{"compound": "monoclinic Ag3ClF4", "space_group": "Cc, No. 9", "system": "for T = 300 K", "method": "ML-DFT-r2SCAN", "90% thermal conductivity accumulation frequency [1/cm]": 127}
{"compound": "Al(SO4)F", "space_group": "C2/c", "system": "at 300 K", "method": "ML-r2SCAN+U", "90% thermal conductivity accumulation frequency [1/cm]": 353}
{"compound": "monoclinic Al2Te2S", "space_group": "P2_1/c, No. 14", "system": "for T = 300 K", "method": "ML-r2SCAN+rVV10", "90% thermal conductivity accumulation frequency [1/cm]": 86}
{"compound": "rhombohedral Ba7Hf(BO3)6", "space_group": "R-3, No. 148", "system": "for T = 300 K", "method": "ML-DFT-r2SCAN", "90% thermal conductivity accumulation frequency [1/cm]": 117}
{"compound": "monoclinic CuCa2F8", "space_group": "C2/m, No. 12", "system": "for T = 300 K", "method": "ML-DFT-r2SCAN", "90% thermal conductivity accumulation frequency [1/cm]": 220}
{"compound": "C16H16N2S2", "space_group": "P-1", "system": "at 300 K", "method": "ML-DFT-r2SCAN", "90% thermal conductivity accumulation frequency [1/cm]": 139}
{"compound": "PrVO4", "space_group": "C2/c", "system": "at 300 K", "method": "ML-DFT-r2SCAN", "90% thermal conductivity accumulation frequency [1/cm]": 258}
{"compound": "rhombohedral NaCoO2", "space_group": "R-3m, No. 166", "system": "for T = 300 K", "method": "ML-DFT-r2SCAN", "90% thermal conductivity accumulation frequency [1/cm]": 335}
{"compound": "monoclinic MgAs2O4", "space_group": "P2_1/c, No. 14", "system": "for T = 300 K", "method": "ML-r2SCAN+rVV10", "90% thermal conductivity accumulation frequency [1/cm]": 166}
{"compound": "CuMnGaS3", "space_group": "Cm", "system": "at 300 K", "method": "ML-r2SCAN+rVV10", "90% thermal conductivity accumulation frequency [1/cm]": 81}
{"compound": "monoclinic Mg2MnSe3", "space_group": "Cc, No. 9", "system": "for T = 300 K", "method": "ML-r2SCAN+rVV10", "90% thermal conductivity accumulation frequency [1/cm]": 87}
{"compound": "AuHg2InS4", "space_group": "Pmn21", "system": "at 300 K", "method": "ML-DFT-r2SCAN", "90% thermal conductivity accumulation frequency [1/cm]": 121}
{"compound": "orthorhombic Sr6Al8Ga2O21", "space_group": "Cmme, No. 67", "system": "for T = 300 K", "method": "ML-DFT-r2SCAN", "90% thermal conductivity accumulation frequency [1/cm]": 267}
{"compound": "trigonal TlGdMo2O8", "space_group": "P-3m1, No. 164", "system": "for T = 300 K", "method": "ML-DFT-r2SCAN", "90% thermal conductivity accumulation frequency [1/cm]": 245}
{"compound": "triclinic SbHf3O8", "space_group": "P1, No. 1", "system": "for T = 300 K", "method": "ML-DFT-r2SCAN", "90% thermal conductivity accumulation frequency [1/cm]": 166}
{"compound": "LiHoCr2Bi3Au3O14", "space_group": "P-1", "system": "at 300 K", "method": "ML-DFT-r2SCAN", "90% thermal conductivity accumulation frequency [1/cm]": 205}
{"compound": "BaMg2As2", "space_group": "P-1", "system": "at 300 K", "method": "ML-r2SCAN+rVV10", "90% thermal conductivity accumulation frequency [1/cm]": 110}
{"compound": "Ca3Ce3TiCoF21", "space_group": "P-1", "system": "at 300 K", "method": "ML-r2SCAN+U", "90% thermal conductivity accumulation frequency [1/cm]": 210}
{"compound": "monoclinic SrTaAs2O8", "space_group": "P2_1/c, No. 14", "system": "for T = 300 K", "method": "ML-r2SCAN+U", "90% thermal conductivity accumulation frequency [1/cm]": 204}
{"compound": "monoclinic AgLiNiF6", "space_group": "C2/c, No. 15", "system": "for T = 300 K", "method": "ML-r2SCAN+U", "90% thermal conductivity accumulation frequency [1/cm]": 148}
{"compound": "triclinic CrFeCo4Sb3O13", "space_group": "P-1, No. 2", "system": "for T = 300 K", "method": "ML-r2SCAN+U", "90% thermal conductivity accumulation frequency [1/cm]": 143}
{"compound": "orthorhombic Mg2ZnTe3", "space_group": "Imm2, No. 44", "system": "for T = 300 K", "method": "ML-r2SCAN+rVV10", "90% thermal conductivity accumulation frequency [1/cm]": 69.6}
{"compound": "tetragonal ErAc2O4I", "space_group": "P4/mmm, No. 123", "system": "for T = 300 K", "method": "ML-DFT-r2SCAN", "90% thermal conductivity accumulation frequency [1/cm]": 309}
{"compound": "orthorhombic FeNi3BAuO8", "space_group": "Imma, No. 74", "system": "for T = 300 K", "method": "ML-r2SCAN+U", "90% thermal conductivity accumulation frequency [1/cm]": 166}